# Learned estimates of DFT results for real and hypothetical materials (not first-principles results)

- Ca7Mg7ZnSn14 (space group P-62m): ML-r²SCAN electrical resistivity at 300 K 59 μΩ-cm
- LiCaAsS4 (space group No. 173): ML-r²SCAN static dielectric constant ε_0 9.8